Estimated by a model fitted to DFT

When I on N's site next to Mn on Al's site in wurtzite AlN (space group P63mc) is calculated with ML-estimated HSE06 (remark: shallow levels aren't counted), the (0/-1) level measured from the valence band maximum is 4.96 eV.
We ran surrogate HSE06 on a complex of carbon substituting for hafnium and substitutional rhenium on the hafnium sublattice in Hf0.5Zr0.5O2 in hafnia's polar orthorhombic form, with Hf and Zr in alternate (001) planes and found that its fixed-charge binding energy for C_Hf(+3) + Re_Hf(+3) → C_Hf–Re_Hf(+6) is -0.35 eV.
When the Mg_Zn substitutional defect as a nearest neighbour of substitutional Nb on the Zn site in wurtzite ZnO is calculated with surrogate HSE06, the neutral binding energy is 0.01 eV.
We ran surrogate HSE06 on the first-neighbour pair formed by one Al atom in place of a host Ca atom and one Cu atom in an interstitial position in α-CaF2 (remark: shallow levels aren't counted) and found that its transition level above valence band (0/-2) is 9.19 eV.
We ran ML-predicted HSE06 on B on In's site next to Ta on In's site in zinc-blende InP (remark: shallow levels aren't counted) and found that its +2/+1 thermodynamic level (from VBM) is 0.97 eV.
When Mn on the Ga site paired with a Ga vacancy, q = -1 in zinc-blende GaSb is calculated with ML-r2SCAN, the diffusion barrier is 1.53 eV.
When the F interstitial directly beside substitutional Ga on the C site in C (space group Fd-3m) is calculated with surrogate HSE06, the binding energy (positive if they attract) (Ga_C(+1) + F_i(-1) → Ga_C–F_i(0)) is 2.59 eV.
We ran surrogate HSE06 on a cobalt interstitial beside lanthanum at a tin site in rutile SnO2 (space group P42/mnm) and found that its Fermi-level-dependent binding energy at mid-gap is 1.2 eV.
We ran ML-HSE06 on interstitial Mn in the first coordination shell of B occupying one C site in 4H-SiC and found that its binding energy (positive if they attract) (B_C(-1) + Mn_i(+1) → B_C–Mn_i(0)) is 1.23 eV.
We ran estimated HSE06 on an interstitial Co atom and substitutional Sb on the In site side by side in crystalline InGaZnO4, with Ga and Zn ordered in rows (remark: shallow levels aren't counted) and found that its E(+3/+1) − E_VBM is 2.87 eV.
We ran surrogate HSE06 on I on O's site next to N on O's site in α-Al2O3 and found that its fixed-charge binding energy for I_O(+2) + N_O(+3) → I_O–N_O(+5) is -0.46 eV.
We ran ML-HSE06 on P replacing a Ge atom next to S in place of one Ge atom in diamond-cubic Ge and found that its binding energy for P_Ge(+1) + S_Ge(0) → P_Ge–S_Ge(+1) is 0.92 eV.
We ran estimated HSE06 on the Se_O-W_Hf pair in monoclinic HfO2 (remark: shallow levels aren't counted) and found that its location of ε(-3/-4) above the valence band edge is 5.64 eV.
When Sr_B bound to a nearest-neighbour B vacancy in the -4 charge state in BAs (space group F-43m) (zinc-blende) is calculated with ML-predicted r2SCAN, the rate-limiting migration barrier is 3.82 eV.
When Hf on interstitial sites, q = +1 in WSe2 (space group P63/mmc) (bulk 2H) is calculated with ML-predicted HSE06, the long-range migration barrier is 1.9 eV.
We ran ML-HSE06 on Pd on interstitial sites with charge 0 in cuprite Cu2O and found that its migration enthalpy is 0.41 eV.
We ran ML-HSE06 on a single Mn interstitial in the first coordination shell of substitutional C on the Si site in silicon and found that its binding energy (positive if they attract) (Fermi level at mid-gap) is 0.07 eV.
We ran ML-HSE06 on a nearest-neighbor pair of an extra, interstitial H atom and interstitial Cu in α-quartz SiO2 (space group P3221) and found that its binding energy of the pair in charge state 0 is 2.32 eV.
We ran estimated HSE06 on an extra Cl atom between lattice sites in the first coordination shell of the Be-on-Ga substitution in wurtzite GaN (space group P63mc) (remark: shallow levels aren't counted) and found that its thermodynamic charge transition level (0/-1) from the valence band is 3.03 eV.
We ran estimated HSE06 on a complex of selenium at a phosphorus site and an extra, interstitial chromium atom in zinc-blende GaP and found that its pair binding energy (Se_P(+1) + Cr_i(-1) → Se_P–Cr_i(0)) is 0.56 eV.
We ran surrogate HSE06 on the Cu_Si-Cu_i pair in orthorhombic Si2N2O and found that its equilibrium binding energy at the conduction band's bottom is -0.32 eV.
We ran estimated HSE06 on the Zr-on-O substitution adjacent to the Cu interstitial in monoclinic ZrO2 (space group P21/c) (remark: shallow levels aren't counted) and found that its +7/+5 ionization level above the VBM is 2.02 eV.
We ran surrogate HSE06 on Cu on Ga's site next to La on Ga's site in β-Ga2O3 and found that its energy gain upon Cu_Ga(0) + La_Ga(0) → Cu_Ga–La_Ga(0) is 0.34 eV.
When Na at an interstitial site next to an extra Ni atom between lattice sites in anatase TiO2 is calculated with ML-predicted HSE06, the defect-pair binding energy for Na_i(+1) + Ni_i(0) → Na_i–Ni_i(+1) is 0.09 eV.